| crystal | symmetry | theory | ΔE_f with SOC [eV/atom] |
|---|---|---|---|
| SrCoWO₅ | P-42m, tetragonal | ML-r²SCAN+U | -2.35 |
| MgScAlZn₂Ga₄ | P4/mmm, tetragonal | ML-r²SCAN | -0.20 |
| AgZrRhPt | F-43m | ML-r²SCAN | -0.61 |
| La₄GaNTe | Cmcm, orthorhombic | ML-r²SCAN+rVV10 | -1.15 |